Surrogate-model predictions for real and hypothetical materials (not simulated directly).

| Compound | Symmetry | System | Functional | Remark | Result |
|---|---|---|---|---|---|
| silver indium oxide (AgInO2) | P63/mmc | (10-12) surface plane, from the bulk band edges | ML-HSE06 | - | E_vac − E_VBM 5.89 eV |
| thallium sodium cadmium oxide (TlNaCd2O4) | R-3m | (10-14) surface plane | ML-r2SCAN | - | surface formation energy 0.68 J m-2 |
| Sc-Rh-In compound Sc3Rh4In | Im-3m | - | ML-r2SCAN | - | predicted electronic band gap 0.00 eV |
| Sb-doped Ni at 850 K | - | - | ML-r2SCAN | - | grain-boundary segregation free energy ΔG_seg -0.72 eV |
| TaN (100) contact to single-layer WSi2N4 | - | - | ML-r²SCAN+rVV10 | - | unrelaxed separation energy per unit area 0.76 J m-2 |
| P4/nmm SnO (001) on top of Fm-3m PoSe2 (111) | - | - | ML-r²SCAN+rVV10 with HSE06 band edges | - | valence band offset (film relative to the substrate) 0.76 eV |
| Cd-Ga-Bi compound Cd2GaBi5 | Cm | - | ML-r2SCAN | - | formation energy from the elements 0.09 eV per atom |
| magnesium beryllium sulfide (MgBe2S3) | Cc | iodine dopant on a sulfur site | an ML model of the study of a defect (r²SCAN, against HSE06's band edges) | further charges may be stable | energy of formation of the defect with the Fermi energy at the gap centre, in the growth limit that favours it 1.12 eV |
| Cs21Nb3In13Sb2As17 | P-1 | - | ML-r2SCAN | - | ε_inf 6.84 |
| Ca3Mg3Sc12B2S27 | P-1 | - | ML-r²SCAN+rVV10 | - | shear modulus G 34.6 GPa |
| amorphous Co72B23Fe5 | - | - | ML-r2SCAN | a learned potential made the glass; the modulus is about 15% above a fully relaxed glass's | Young's modulus 186 GPa |
| Nd2P5Ni3B2(01-12) | R-3c | - | ML-r2SCAN | - | Cl adsorption energy (r2SCAN) -1.67 eV |
| Rb2NaIrBr3Cl3 | R-3m | - | ML-r²SCAN+rVV10 | - | conduction-band effective mass 0.87 mₑ |
| SrZnNi(PO4)2 | P-1 | - | ML-HSE06 | - | ε_inf 2.92 |
| I-4 Zr3Te (100) contact to Cmcm YBO3 (100) | - | - | ML-r²SCAN+rVV10 with HSE06 band edges | this method failed a lab check | n-type Schottky barrier 2.24 eV |
| VNi2 on top of BAs (001) | - | - | ML-r2SCAN | - | interface energy 1.16 J m-2 |
| Mn2Fe5SeO11 | R-3 | - | ML-HSE06 | - | ε_inf 5.45 |
| NbC on top of ZnO (000-1) | - | - | ML-r2SCAN | - | interface energy -1.56 J m-2 |
| β-Al0.5In0.25Ga1.25O3/β-(Al0.25Ga0.75)2O3 on a (010) β-AlGaO3 substrate | - | - | an ML model of a dielectric-dependent hybrid + SOC | this method failed a lab check | conduction band offset (second layer relative to the first layer) 0.33 eV |
| amorphous Si55Y26Zr19 oxide | - | - | ML-r2SCAN | a learned potential made the glass | static dielectric constant ε0 10.0 |
| Th-Au compound ThAu | Cmcm | (011) surface plane | ML-r2SCAN | - | surface formation energy 1.19 J m-2 |
| magnesium beryllium telluride (MgBeTe2) | Cmmm | (001) surface plane | ML-r2SCAN | - | surface formation energy 0.26 J m-2 |
| cesium manganese iridium hydride (CsMnIrH6) | P213 | - | ML-r2SCAN | - | total (electronic + ionic) dielectric constant 8.7 |
| nickel antimonide (Ni3Sb) | I4/mmm | - | ML-r²SCAN, quasi-harmonic to first order | - | average linear CTE at 300 K (r2SCAN) 13.3 ×10⁻⁶ K⁻¹ |
| amorphous tin-germanium-selenium (6 at.% Sn, 12 at.% Ge and 82 at.% Se) | - | - | ML-r²SCAN with HSE06's shift | a learned potential made the glass; this method failed a lab check | predicted Eg (Tauc) 1.51 eV |
| SnSb2O5 | Pnma | tin hopping between interstitial positions, ion charge: 2, path: the easiest | ML-HSE06 on a learned potential's paths | - | migration energy ΔEm 0.79 eV |
| RbSi2O7 | P21 | - | ML-r²SCAN+U | without LO-TO splitting | highest phonon wavenumber at q = 0 (without LO–TO splitting) 1236 1/cm |
| francium manganese fluoride (Fr2MnF6) | R-3 | - | ML-r²SCAN+U+rVV10 | - | predicted electronic band gap 3.86 eV |
| amorphous Si-Sn-B-O (cation ratio Si:Sn:B = 49:33:18) | - | - | ML-r2SCAN | a learned potential made the glass | static dielectric constant ε0 6.40 |
| CaY2Zr12Te13 | Fmmm | (111) surface | ML-r²SCAN+rVV10 | - | surface formation energy 1.05 J m-2 |
| lithium oxide (Li2O2) | P63/mmc | tin dopant on an oxygen site | ML-r²SCAN with HSE06 band edges | further charges may be stable | ε(-/0) − Ev 3.19 eV |
| ordered K3Mg1.5Cd0.5CuAs3 | P-4m2 | - | ML-HSE06 | - | predicted electronic band gap 0.05 eV |